Properties predicted by machine learning (not first-principles results):

| Compound | Space group | Case | Theory | Remark | Result |
|---|---|---|---|---|---|
| CsY4RuAuCl8 | C2/c | - | ML-r2SCAN+rVV10 | - | effective mass of holes 4 m_e |
| (11-20)-oriented Ba13Se9S3 surface | R3 | - | an ML model of the study of adsorption in HSE06+D4 (starting from r2SCAN+rVV10's structures) | - | HSE06-D4 E_ad of S -2.0 eV |
| ReMnAl3 | Aem2 | - | ML-DFT (r2SCAN) | - | plasma frequency 2.1 eV |
| Y6Ag2In | Immm | - | ML-DFT (r2SCAN) | - | plasma frequency 1.5 eV |
| B2Al4O9 | P-3c1 | - | ML-r2SCANh | - | high-frequency dielectric constant 3.0 |
| amorphous In/Si-doped SnO2 (19 cation % In and 2 cation % Si) | - | - | ML-r2SCAN with HSE06's shift | a learned potential made the glass; this method failed a lab check | predicted Tauc gap 2.2 eV |
| Li2AgSn | Fm-3m | - | ML-DFT (r2SCAN) | - | predicted VBM–CBM gap 0.0 eV |
| (10-1)-oriented CaSn(CO3)2 surface | P2_1 | from the bulk band edges | ML-DFT (r2SCAN) | - | VBM depth below vacuum 6.4 eV |
| Pr2Ti2Te7 | P1 | - | ML-TASK | 4f levels left out | predicted VBM–CBM gap 0.1 eV |
| orthorhombic zinc orthostannate (100) [spinel (110)]/rhombohedral bismuth selenide (0001) | - | - | ML-r2SCAN+rVV10 with HSE06 band edges | - | VBO (Zn2SnO4 − Bi2Se3) -1.2 eV |
| Nb8NiAg3 | P4/mmm | - | ML-DFT (r2SCAN) | - | plasma frequency 4.2 eV |
| (211)-oriented BiSc3O6 surface | Ia-3 | from the bulk band edges | ML-r2SCAN+rVV10 | - | VBM depth below vacuum 4.9 eV |